- YBiO3 (R-3c), Pr on Bi's site, in the growth that favours it most: ML-r²SCAN with HSE06 band edges (remark: further charges may be stable) formation energy at the VBM for charge state +2 0.05 eV